At the ML-r2SCAN with hybrid band edges level, amorphous Zr0.6Ga0.4O1.8 on monolayer WSe2 (remark: a learned potential made the glass; this method failed a lab check) shows a conduction band discontinuity (insulator minus the semiconductor) of 0.89 eV.
According to ML-r2SCAN with hybrid band edges, the interface between a-Lu₂O₃ and indium antimonide (remark: a learned potential made the glass; this method failed a lab check) has a conduction band discontinuity (insulator minus the semiconductor) of 2.98 eV.
At the ML-r2SCAN with hybrid band edges level, the interface between a-Zr₀.₆Si₀.₄S₁.₇₁N₀.₁₉ and gallium nitride (remark: a learned potential made the glass; this method failed a lab check) shows a conduction band discontinuity (insulator minus the semiconductor) of 1.13 eV.
At the ML-r2SCAN with hybrid band edges level, the interface between a-Ge₀.₉Hf₀.₁O₁.₂₂N₀.₅₂ and gallium nitride (remark: a learned potential made the glass; this method failed a lab check) shows a conduction band discontinuity (insulator minus the semiconductor) of 0.78 eV.